The numbers that follow are not calculations or measurements: all are machine-learned estimates of what the specified method would give. Some random noise has been added.

For the total binding energy (fully separated minus clustered, neutral charge states throughout) of a dopant-vacancy complex of composition MgP3V in diamond-cubic Ge (Fd-3m), surrogate HSE06 yields about 6.32 eV.
For the relaxed interfacial work of separation for the Ni(111)/α-silicon nitride-structured Si3N4(0001) interface with a sheet density of 1.3e15 H atoms per cm² (remark: not checked against measurements), the surrogate r2SCAN value is 1.1 J/m².
Evaluating the work of separation (relaxed, with the impurity staying on whichever surface gives the lower energy) for Pt3Sn(111) on S-terminated Ti2SC(0001) with 11.3 Cl atoms per square nanometre between them (remark: this method has passed no lab check, and failed one on pairs that react) with surrogate r²SCAN+rVV10 gives 0.4 J/m².
In the case of the La(111)/TaB(111) interface after the addition of 8.8e14 H atoms per square centimetre (remark: not checked against measurements), the relaxed work of adhesion from surrogate r2SCAN is 2.6 J/m².
If surrogate r2SCAN is used for a film of Bi(0001) on La2O3(0001) with a sheet density of 5.8e14 B atoms per cm² at the interface (remark: not checked against measurements), the resulting impurity-modified work of separation is 0.4 J/m².
Density functional theory with surrogate HSE06 puts the complex binding energy for neutral defects (energy released on pairing) for H on Ge's site next to O on Ge's site in diamond-cubic Ge (Fd-3m) at 1.8 eV.
Using surrogate HSE06, we find that the E_bind for neutral defects (positive if bound) for In on Cd's site next to interstitial Cr in zinc-blende CdTe (F-43m) is 0.98 eV.
Method: surrogate r2SCAN; property: segregation energy (minimum dopant energy over interface sites minus its energy within the semiconductor); structure: a single P atom replacing Ge sitting between the Ru2Si film and the Ge(110) surface (remark: an idealized interface); value: -1.4 eV.
Within the surrogate r²SCAN+rVV10 approximation, the relaxed separation work for S-terminated Ti2SC(0001) covered first with H at a coverage of 1.43 ML and then with Sb(0001) (remark: this method has passed no lab check, and failed one on pairs that react) takes the value 0.47 J/m².
The entry for interstitial W next to interstitial W in zinc-blende SiGe (F-43m, an ordered alloy) records the surrogate HSE06 E_bind (neutral defects, isolated defects minus complex) as 1.22 eV.
The surrogate r2SCAN functional places the interfacial work of separation for Zn(0001) bonded to B-terminated W2B(001) with F at an areal density of 13.0 nm^-2 in between (remark: not checked against measurements) at 0.1 J/m².
For the segregation energy for the TaCr2/Si(111) heterointerface hosting the Be_Si substitutional defect (remark: an idealized interface), the surrogate r2SCAN value is -2.0 eV.
Note on the (Ag<sub>i</sub>–V<sub>In</sub>) defect complex in zinc-blende InP (F-43m, cubic): E<sub>bind</sub> for neutral defects (isolated defects minus complex) with surrogate HSE06 is 3.1 eV.
With the surrogate HSE06 functional, the association energy (neutral pair from neutral constituents, energy released on pairing) for the Ru-Al pair (Ru_Al–Alᵢ) in rhombohedral LaAlO₃ works out to about 4.3 eV.
When the vacancy-Mo pair (VCu–MoCu) in cuprite (Cu2O) is treated with surrogate HSE06, the binding energy Eb for neutral defects (energy cost of separating the pair) is about 2.02 eV.
In the surrogate HSE06 description of P on O's site next to interstitial Ag in monoclinic HfO2 (P21/c), the binding energy Eb for neutral pair from neutral constituents (positive = bound) is 3.73 eV.
For an interstitial Ru atom at the Ge(001) face beneath a layer of IrSn (remark: an idealized interface), the surrogate r2SCAN interface segregation energy (referenced to the dopant inside the semiconductor, negative if the best interface site attracts it) is about -2.33 eV.
Q: What is the surrogate HSE06 trapping energy (energy released when the neutral cluster binds one more neutral interstitial) for a single Ti interstitial held at the vacancy-centred GaV cluster in diamond cubic Si? A: about 2.9 eV.
